A fitted model's guesses for known or invented materials (not simulated directly):

## tetragonal CoGdO<sub>3</sub> [No. 82]
ML-DD-r2SCANH results
difference between the lowest direct and fundamental band gaps (E<sub>dir</sub> − E<sub>g</sub>) in DD-r2SCANH: 0.080 eV

## Zn2Cr3HfSe8 [Pmna]
ML-r2SCAN meta-GGA results
Poisson's ratio (μ): 0.313

## monoclinic CsHfNiO [No. 11]
ML-r2SCAN meta-GGA results
stiffness coefficient c<sub>33</sub>: 73 GPa

## trigonal Ag<sub>4</sub>GaMo<sub>3</sub>SrV<sub>2</sub> [No. 164]
ML-r2SCAN meta-GGA results
ε′(633 nm): -1.7